ML-r²SCAN with HSE06's shift gives non-crystalline Si0.59B0.27Hf0.14O0.574N0.861 (remark: a learned potential made the glass; this method failed a lab check) an estimated optical gap E_opt from Tauc extrapolation of 4.07 eV.

ML-DFT (r2SCAN) predicts that AgCr2Se4 (R-3m) has a G of 14.2 GPa.

ML-DFT (r2SCAN) gives Mo with Bi in solid solution (800 K) a Gibbs energy of GB segregation of -1.61 eV.

ML-DFT (r2SCAN) predicts that the orthorhombic NbP2O7 (010) surface (Fdd2) has a specific surface energy of 0.82 J/m^2.

ML-DFT (r2SCAN) predicts that tetragonal LaMgZn3 (I-4m2) has an intrinsic resistivity at 300 K of 30.4 μΩ-cm.

ML-DFT (r2SCAN) predicts that crystalline RuMo on amorphous Al2O3 with 2 O/nm² between them (remark: a learned potential made the glass) has an unrelaxed work of adhesion of 2.11 J/m^2.

ML-r²SCAN on a learned potential's paths gives vacancy-mediated calcium self-diffusion in monoclinic Ca4EuO(LaO3)3 (Cm) (ion charge: 2, path: the easiest) an activation energy for migration of 1.10 eV.

ML-r²SCAN with HSE06 band edges gives a S_i center in tetragonal YSF (P4/nmm) (remark: further charges may be stable) a transition level ε(1+/0) measured from the VBM of 0.77 eV.

ML-r²SCAN+rVV10 predicts that bilayer CrAsS4 (remark: this method failed a lab check) has a work of separation of 0.263 J/m^2.

ML-r²SCAN+rVV10 gives the SrVO3 (110)/Al (001) interface (remark: this method failed a lab check) a work of separation of 1.41 J/m^2.

ML-r²SCAN+rVV10 with HSE06 band edges predicts that VN (100) on top of SiC2N4 (111) (remark: this method failed a lab check) has a ΦBn of 2.78 eV.

ML-r²SCAN+rVV10 gives Pm-3n Nb3Au(111) on F-43m GaN(111)A, fit 2 (remark: this method failed a lab check) a work of separation of 4.57 J/m^2.